Estimated by a model fitted to DFT

a film of Ti3AlN(110) [Pm-3m] on Mo3Si(110) [Pm-3n] was studied in surrogate r²SCAN+rVV10, where its work of separation equals 5.55 J/m².

Cmmm BiTi8O7(010) on Im-3m Mo(100) was studied in surrogate r²SCAN+rVV10, where its work of separation equals 3.76 J/m².

a film of NbIr(100) [P4/mmm] on V3Sb(110) [Pm-3n] was studied in surrogate r²SCAN+rVV10, where its work of separation equals 6.49 J/m².

Within surrogate r²SCAN+rVV10, a film of BN(0001) [P63/mmc] on Ba2TiSi2O8(100) [P4bm] is found to have a work of separation of 0.31 J/m².

Within surrogate r²SCAN+rVV10, Pnma IrGe(011) on P4/nmm PbClF(001) (remark: this method failed a lab check: work of separation) is found to have a work of separation of 0.37 J/m².

Within surrogate r²SCAN+rVV10, a film of PbTi3O7(101) [P21/m] on CaF2(111) [Fm-3m] is found to have a work of separation of 0.75 J/m².

Within surrogate r²SCAN+rVV10, a film of GaSe(0001) [P63/mmc] on TeO3(0001) [R-3c] is found to have a work of separation of 0.61 J/m².

Within surrogate r²SCAN+rVV10, Im-3m Mo(110) on Pm-3m CoAl(100) is found to have a work of separation of 5.67 J/m².

a film of TiAl3(112) [I4/mmm] on ZnO(10-10) [P63mc] was studied in surrogate r²SCAN+rVV10 (remark: this method failed a lab check: work of separation), where its work of separation equals 1.91 J/m².

a film of CoAl(100) [Pm-3m] on BaNbO3(100) [Pm-3m] was studied in surrogate r²SCAN+rVV10, where its work of separation equals 4.76 J/m².

Within surrogate r²SCAN+rVV10, Pb(001)/C-terminated Ti3AlC(001) (antiperovskite structure) (remark: this method has passed no lab check, and failed one on pairs that react) is found to have a work of separation of 1.58 J/m².

a film of CaI2(0001) [P-3m1] on CaGe2O5(010) [P-1] was studied in surrogate r²SCAN+rVV10, where its work of separation equals 0.18 J/m².

a film of In2Ge2O7(010) [C2/m] on GaP(111)A [F-43m] was studied in surrogate r²SCAN+rVV10, where its work of separation equals 1.54 J/m².

Within surrogate r²SCAN+rVV10, P4/mbm Hf3Si2(110) on I-42d CuInSe2(110) (remark: this method failed a lab check: work of separation) is found to have a work of separation of 2.84 J/m².

a film of ZrSiO4(100) [I41/amd] on Sm2O2S(0001) [P-3m1] was studied in surrogate r²SCAN+rVV10, where its work of separation equals 1.65 J/m².

P-3m1 SrMg2Bi2(0001) on Fm-3m SrF2(111) was studied in surrogate r²SCAN+rVV10, where its work of separation equals 0.61 J/m².

a film of Ba4Sb2O(001) [I4/mmm] on Y2MoO6(100) [C2/c] was studied in surrogate r²SCAN+rVV10, where its work of separation equals 1.09 J/m².

Within surrogate r²SCAN+rVV10, a film of MgSc2S4(110) [Fd-3m] on NdRhO3(100) [Pnma] is found to have a work of separation of 1.86 J/m².

a film of ZrB12(110) [Fm-3m] on Al(111) [Fm-3m] was studied in surrogate r²SCAN+rVV10, where its work of separation equals 2.57 J/m².

a film of NbAs(001) [I41md] on BN(100) [F-43m] was studied in surrogate r²SCAN+rVV10 (remark: this method failed a lab check: work of separation), where its work of separation equals 4 J/m².

Within surrogate r²SCAN+rVV10, a film of NbSe2(0001) [P63/mmc] on FePt(101) [P4/mmm] is found to have a work of separation of 1.31 J/m².

a film of Er(10-10) [P63/mmc] on TiN(100) [Fm-3m] was studied in surrogate r²SCAN+rVV10, where its work of separation equals 2.46 J/m².

a film of YAg(110) [Pm-3m] on Cu2SnTe3(010) [Imm2] was studied in surrogate r²SCAN+rVV10, where its work of separation equals 1.68 J/m².

a film of TbHg(100) [Pm-3m] on Ba3GeO(010) [Pnma] was studied in surrogate r²SCAN+rVV10 (remark: this method failed a lab check: work of separation), where its work of separation equals 1.43 J/m².

Within surrogate r²SCAN+rVV10, Pnma ZrGe(001) on Fm-3m Co2MnSi(111) is found to have a work of separation of 4.05 J/m².

Within surrogate r²SCAN+rVV10, a film of 4H SiC(10-10) on BaNiO3(11-20) [P63/mmc] is found to have a work of separation of 2.85 J/m².

Within surrogate r²SCAN+rVV10, R-3 Ba2BiSbO6(11-20) on P3121 Te(10-10) is found to have a work of separation of 0.35 J/m².

a film of BaTiO3(100) [Amm2] on BaZnOS(010) [Cmcm] was studied in surrogate r²SCAN+rVV10, where its work of separation equals 0.61 J/m².

Im-3m Cs(100) on I41/amd HfSiO4(110) was studied in surrogate r²SCAN+rVV10 (remark: this method failed a lab check: work of separation), where its work of separation equals 0.61 J/m².

Mg(0001)/GaN(11−20) (wurtzite structure) was studied in surrogate r²SCAN+rVV10 (remark: this method failed its lab check), where its work of separation equals 1.5 J/m².

Within surrogate r²SCAN+rVV10, a film of SnSe2(0001) [P-3m1] on RbErS2(0001) [R-3m] is found to have a work of separation of 0.38 J/m².

Fm-3m NiSi2(111) on Pm-3n Cr3Si(110) was studied in surrogate r²SCAN+rVV10, where its work of separation equals 4.67 J/m².